Estimates, from a fitted model

# ML-estimated energy gap [eV]; ML-estimated melting temperature T_m [K]; ML-estimated bulk modulus K [GPa]; ML-estimated linear thermal expansion coefficient [10⁻⁶ K⁻¹]; ML-estimated thermal conductivity [W m⁻¹ K⁻¹]
Eu2MnGe2Se6O 2.00 1200 42.4 11 1.05
Rb0.76K0.04Fe1.6SeS 0.78 1100 24.4 22 1.73
Co6B4P3O8F15 4.13 900 43.6 14 2.21
Sm0.99La0.01N 1.31 2700 161 9 5.7
Cs2In0.1Sn0.95I5.9 1.20 710 10.5 38 0.392
As2Hg2O7 3.04 980 78 7.6 2.66
PdS0.97Mo0.03O4 (Pmn21) 2.25 750 24.3 15 6.6
Mg0.3Mn0.7SiN2 3.72 1900 185 5.2 8.4
In1.8Cu0.5Se2.2 0.96 1100 42.0 10 2.23
Er4GaSbS9 2.17 1500 69 12 0.84
CsZr2GaAs4O16 4.79 1500 55 6.7 2.44
Rb2TiAl3S8 2.30 1100 22.8 17 1.01
As2C2O 2.52 580 10.0 23 5.5
Cs2Te0.02Se0.98 3.23 920 13.7 35 0.70
Ag2W(I2O7)2 3.26 710 36.9 23 0.68
TbAg4HSe4 1.39 1100 53 17 0.376
Ba3Fe0.95Ga0.05S4I 1.70 1500 36.7 16 0.88
CdBi2Te4 0.30 910 35.8 16 0.87
BaGdCu0.96Tl0.04Se3 1.95 1500 49.2 15 1.09
Rb0.95Cs0.05Zn4Al5Se12 3.08 1300 33.8 12 1.34
Li2Ta2BaO7 3.82 1800 111 13 2.00
Zn2Se3O8 4.36 810 40.1 17 1.61
Zn0.52Mg0.48Ga2O4 4.73 2000 190 7.5 7.8
Cu2NCl 1.98 760 46.5 18 2.27
Ag6GeWO8 1.76 1100 85 14 0.98
BaLi0.47K0.53F3 10.08 1300 59 29 2.07
Cs3Sb0.2Bi1.8Cl9 3.04 930 13.8 35 0.298
Al3Hg2Ag3Te8 1.25 1100 40.3 6.9 0.65
Cu0.665Ga0.635Ge0.36O0.12S1.88 2.30 1200 67 9 1.69
AgAl0.1Ga0.9O2 2.62 1600 162 7.8 4.20
Gd2TiZnS6 (No. 14) 1.07 1500 78 14 0.97
Y0.3Ca0.7Pt3S4 0.79 1500 125 9 2.97